Estimates, from a fitted model

# ML-estimated linear coefficient of thermal expansion [10⁻⁶/K]; ML-estimated characteristic Debye temperature [K]; ML-estimated enthalpy of formation ΔH_f [eV/atom]
TiC0.11N0.89 9, 875, -1.70
Ca2Ge3O17TeW3 8, 349, -2.22
PrNbNi2O6 10, 470, -2.48
Au0.92Ir0.08 14, 165, 0.08
CMg2O4 12, 687, -2.56
Cr2Cu4DySn6 15, 287, -0.16
NbO12Sr4TbTi2 9, 488, -3.44
Hf2O5S2Sm2 6.9, 379, -3.45
Bi4O12Pt3 7.7, 330, -0.99
Tl2Zn3H12O6F8 22, 277, -1.55
Mn3MoO6 11, 417, -2.04
Zr5CrSi3S4 10, 453, -1.34
Mn3Pb 19, 234, 0.06
CaSiZn 15, 400, -0.46
CHf2Mg 7.5, 335, -0.59
As2Ba2Cu2O 16, 254, -1.23
NbZn0.1B1.82 7.4, 805, -0.72
Sc0.7In3Zr0.3 18, 214, -0.42
LaCr0.09Mg0.91O3 11, 490, -3.32
Cl4H3Rb 40, 173, -1.12
Cd0.95Pb0.05 29, 173, 0.01
Sr0.75Ce0.25 21, 141, 0.03
Ni2S4Si 13, 388, -0.63
GaMo2O 9, 400, -0.80
O15Sc4Sm2Ti3 9, 551, -3.69
GdCo1.98Pt0.02Ge2 12, 343, -0.59
Co0.79Zn0.21O 13, 470, -1.37
AuBr12Fe3K3 28, 129, -1.08
orthorhombic H6KLi2N3 [Cmcm] 25, 432, -0.42
PdRu2CAl 9, 354, -0.26
Dy0.95Er0.05Ru3C 7.1, 380, -0.30
Al2Ba3Ge3 14, 229, -0.58